Machine-learning estimates, not calculations

estimated HSE06 predicts that a nearest-neighbor pair of silicon in place of one carbon atom and gallium substituting for carbon in 3C-SiC (remark: shallow levels aren't counted) has a +2/+1 level, VBM-referenced of 0.32 eV.
ML-HSE06 predicts that interstitially diffusing Ta [+2] in Si (Fd-3m) (diamond-cubic) has a long-range migration barrier of 2.15 eV.
ML-estimated HSE06 predicts that vacancy-mediated N_O (V_O partner) in charge state -1 in HfO2 (polar orthorhombic) has a rate-limiting migration barrier of 2.99 eV.